Machine-learning estimates, not calculations

| compound | method | remark | ideal work of separation [J/m²] |
|---|---|---|---|
| zinc tin arsenide (110) [I-42d] with a Pd3Te2(010) [Cmcm] overlayer | estimated r²SCAN+rVV10 | this method failed a lab check: work of separation | 1.2 |
| MgPd(110) [Pm-3m] with a TbHg(111) [Pm-3m] overlayer | estimated r²SCAN+rVV10 | - | 2.1 |
| ScRh3(100) [Pm-3m] with a niobium gallium carbide (0001) [P63/mmc] overlayer | estimated r²SCAN+rVV10 | - | 6.1 |
| YRh2(100) [Fd-3m] with a niobium-tin(100) [Pm-3n] overlayer | estimated r²SCAN+rVV10 | - | 4.6 |
| lithium(111) [Im-3m] with a diyttrium carbide (0001) [R-3m] overlayer | estimated r²SCAN+rVV10 | - | 1.2 |
| R-3m B(01-12) on P42/mnm RuIn3(001) | estimated r²SCAN+rVV10 | - | 2.8 |
| Pm-3m LuMg(100) on P4/mmm TlAlF4(001) | estimated r²SCAN+rVV10 | this method failed a lab check: work of separation | 1 |
| cadmium selenide (0001)A [P63mc] with a dicalcium silicide (100) [Pnma] overlayer | estimated r²SCAN+rVV10 | - | 1.2 |
| niobium phosphide (001) [I41md] with a titanium carbide (100) [Fm-3m] overlayer | estimated r²SCAN+rVV10 | - | 3.3 |
| hafnium monosilicide (001) [Pnma] with an yttrium dodecaboride (110) [Fm-3m] overlayer | estimated r²SCAN+rVV10 | - | 2.9 |
| lanthanum bromide (10-10) [P63/m] with a Pt2Te3(0001) [R-3m] overlayer | estimated r²SCAN+rVV10 | this method failed a lab check: work of separation | 0.2 |
| silver(111) [Fm-3m] with an YGe3(010) [Cmcm] overlayer | estimated r²SCAN+rVV10 | - | 2 |
| R-3m PtTe(0001) on Pm-3m TbHg(111) | estimated r²SCAN+rVV10 | - | 2.1 |
| scandium monosulfide (100) [Fm-3m] with a tungsten(100) [Pm-3n] overlayer | estimated r²SCAN+rVV10 | - | 3.4 |
| P-3m1 Sb2Te(0001) on Fm-3m ZrB12(111) | estimated r²SCAN+rVV10 | - | 1.2 |
| lanthanum(001) coating on α-MoB-structured tungsten monoboride (110) | estimated r²SCAN+rVV10 | this method has passed no lab check, and failed one on pairs that react | 2.9 |
| CoPt(100) [P4/mmm] with a holmium(10-10) [P63/mmc] overlayer | estimated r²SCAN+rVV10 | - | 4.9 |
| P63/mmc Ti2AlC(0001) on P63/mmc Pt2B(0001) | estimated r²SCAN+rVV10 | - | 6.1 |
| aluminum(001) coating on monazite-structured lanthanum phosphate (001) | estimated r²SCAN+rVV10 | this method failed a lab check: a work of adhesion's change between two substrates | 0.7 |
| indium arsenide (110) [F-43m] with an iridium(110) [Fm-3m] overlayer | estimated r²SCAN+rVV10 | this method failed a lab check: work of separation | 2.8 |
| Ti2Se(010) [Pnnm] with a V3B4(110) [Immm] overlayer | estimated r²SCAN+rVV10 | - | 3.5 |
| niobium diboride (0001) [P6/mmm] with a Zr3Ge(100) [P42/n] overlayer | estimated r²SCAN+rVV10 | - | 5.3 |
| potassium uranate (001) [I4/mmm] with a diplatinum silicide (100) [I4/mmm] overlayer | estimated r²SCAN+rVV10 | this method failed a lab check: work of separation | 0.5 |
| Fm-3m LaTe(100) on R-3m NaTmS2(10-14) | estimated r²SCAN+rVV10 | this method failed a lab check: work of separation | 0.9 |
| P21/m MoTe2(001) on Pnma CoB(001) | estimated r²SCAN+rVV10 | - | 1.1 |
| potassium hydride (110) [Fm-3m] with a Cu6Sn5(100) [C2/c] overlayer | estimated r²SCAN+rVV10 | this method failed a lab check: work of separation | 0.9 |
| strontium bismuth tantalate (100) [Cmc21] with a LaPb3(100) [Pm-3m] overlayer | estimated r²SCAN+rVV10 | this method failed a lab check: work of separation | 1.8 |
| VNi3(001) [I4/mmm] with a BaMoO3(100) [Pm-3m] overlayer | estimated r²SCAN+rVV10 | - | 3.2 |
| indium phosphide (110) [F-43m] with a PdCoO2(0001) [R-3m] overlayer | estimated r²SCAN+rVV10 | this method failed a lab check: work of separation | 3.2 |
| FeNi3(110) [Pm-3m] with an osmium(10-11) [P63/mmc] overlayer | estimated r²SCAN+rVV10 | - | 5.3 |
| P21/c Sr2B2O5(001) on Cmc21 Bi2SiO5(100) | estimated r²SCAN+rVV10 | - | 1.2 |
| BaAg5(10-10) [P6/mmm] with a Ru2B3(10-12) [P63/mmc] overlayer | estimated r²SCAN+rVV10 | - | 2.3 |